formula; functional; remark; result
junction between strontium stannate and BiIn₀.₂₅Lu₀.₇₅O₃, pseudomorphic on SrZr₀.₂₅Hf₀.₇₅O₃(001); an ML model of a dielectric-dependent hybrid with spin–orbit coupling; this method failed a lab check; CBM of BiIn₀.₂₅Lu₀.₇₅O₃ relative to SrSnO₃ 1.2 eV
junction between strontium stannate and Ba₀.₅Sr₀.₅Zr₀.₂₅Ti₀.₇₅O₃, pseudomorphic on KTaO₃(001); an ML model of a dielectric-dependent hybrid with spin–orbit coupling; this method failed a lab check; CBM of Ba₀.₅Sr₀.₅Zr₀.₂₅Ti₀.₇₅O₃ relative to SrSnO₃ -0.2 eV